K2SnTe2S6 (P-3) by ML-HSE06 with spin-orbit coupling where it matters → mean electron effective mass 0.5 electron masses
tetragonal HgIn2Te4 (mercury indium telluride) (P-42m) by ML-r2SCAN+rVV10 → mean electron effective mass 0.10 electron masses